Hf2RhAl3 in P63/mmc; ML-r2SCAN; reflectance at a wavelength of 550 nm: 51.3 %
Hf2AuGe3 in Fmmm; ML-r2SCAN; reflectance at a wavelength of 550 nm: 55.6 %
CrFeAg4Ga2 in R3; ML-r2SCAN; reflectance at a wavelength of 550 nm: 58.4 %
Au8Ge2As in C2/m; ML-r2SCAN; reflectance at a wavelength of 550 nm: 68.8 %
SrBiAl4 in P6/mmm; ML-r2SCAN; reflectance at a wavelength of 550 nm: 64.9 %
RhCu3In2 in Cmmm; ML-r2SCAN; reflectance at a wavelength of 550 nm: 51.9 %
SrY2In2Ag8 in Ama2; ML-r2SCAN; reflectance at a wavelength of 550 nm: 61.3 %
AlPdSnO6 in P-31c; ML-r2SCAN; reflectance at a wavelength of 550 nm: 18.7 %
BaRhSi in P213; ML-r2SCAN; reflectance at a wavelength of 550 nm: 49.1 %
Ca2V8Ge in Amm2; ML-r2SCAN; reflectance at a wavelength of 550 nm: 52.2 %
PdAuZn4 in C2/m; ML-r2SCAN; reflectance at a wavelength of 550 nm: 65.8 %
Ca2Pt4F3 in I-4m2; ML-r2SCAN; reflectance at a wavelength of 550 nm: 42.8 %